Machine-learning estimates, not calculations

{"compound": "film of R-3m HgIn(10-14) on Pnma ZrPtGe(100)", "method": "surrogate r2SCAN+rVV10", "work of separation W_sep [J/m²]": 2.62}
{"compound": "Pm-3m YbHg(100) on Fd-3m MgIn2S4(100)", "method": "surrogate r2SCAN+rVV10", "remark": "this method failed a lab check: work of separation", "work of separation W_sep [J/m²]": 2.59}
{"compound": "Cmcm CrB(010) on Fd-3m MgAl2O4(100)", "method": "surrogate r2SCAN+rVV10", "remark": "this method failed a lab check: work of separation", "work of separation W_sep [J/m²]": 2.48}
{"compound": "film of R-3c RhF3(01-12) on Pnnm FeP2(010)", "method": "surrogate r2SCAN+rVV10", "work of separation W_sep [J/m²]": 2.13}
{"compound": "LaInO3(010) covered by Sr(111)", "method": "surrogate r2SCAN+rVV10", "remark": "this method failed a lab check: a work of adhesion's change between two substrates", "work of separation W_sep [J/m²]": 3.12}
{"compound": "film of Fm-3m Rh(100) on P-6m2 ZrTe(10-10)", "method": "surrogate r2SCAN+rVV10", "work of separation W_sep [J/m²]": 2.51}
{"compound": "film of P2_12_12_1 BaSiO3(001) on R-3 La4Ti3O12(01-12)", "method": "surrogate r2SCAN+rVV10", "work of separation W_sep [J/m²]": 1.17}
{"compound": "film of P6_3/mmc Ti3SiC2(0001) on P6_3/mcm Y5Ge3(10-10)", "method": "surrogate r2SCAN+rVV10", "work of separation W_sep [J/m²]": 3.16}
{"compound": "SrSnO3(001) covered by Au(001)", "method": "surrogate r2SCAN+rVV10", "remark": "this method failed a lab check: a work of adhesion's change between two substrates", "work of separation W_sep [J/m²]": 1.24}
{"compound": "film of Im-3m Na(110) on F-43m InAs(110)", "method": "surrogate r2SCAN+rVV10", "remark": "this method failed a lab check: work of separation", "work of separation W_sep [J/m²]": 1.02}
{"compound": "P4/mmm TiAl(110) on F-43m CdS(110)", "method": "surrogate r2SCAN+rVV10", "remark": "this method failed a lab check: work of separation", "work of separation W_sep [J/m²]": 1.52}
{"compound": "Al-terminated Ti2AlN(0001) covered by Sr(001)", "method": "surrogate r2SCAN+rVV10", "remark": "this method has passed no lab check, and failed one on pairs that react", "work of separation W_sep [J/m²]": 1.29}
{"compound": "film of Cmcm ZrSi(010) on Cmcm TiSi2(010)", "method": "surrogate r2SCAN+rVV10", "work of separation W_sep [J/m²]": 2.97}
{"compound": "Si-terminated V3Si(111) covered by Nb(110)", "method": "surrogate r2SCAN+rVV10", "remark": "this method has passed no lab check, and failed one on pairs that react", "work of separation W_sep [J/m²]": 4.38}
{"compound": "film of Fd-3m Ti2C(111) on P6_3/mmc Ti2AlC(0001)", "method": "surrogate r2SCAN+rVV10", "work of separation W_sep [J/m²]": 5.36}
{"compound": "P21/c Pt5Se4(001) on I41md TaP(103)", "method": "surrogate r2SCAN+rVV10", "work of separation W_sep [J/m²]": 1.18}